Calculated results with some random noise added

Within approximate HSE06, W on In's site next to a vacancy of In in bixbyite In2O3 (Ia-3) (remark: the host may rearrange around W_In–v_In(+3); v_In(+2) can rearrange into a lower defect; the host may rearrange around v_In(+2)) is found to have a binding energy (positive if they attract) (Fermi level at the host's own trapped hole's level) of 0.2 eV.